Properties predicted by machine learning for possibly hypothetical materials (not first-principles results):

With ML-r²SCAN, we obtain for Y6Ir5Pd(105) [Immm, no. 71] an E_surf of 1.42 J/m².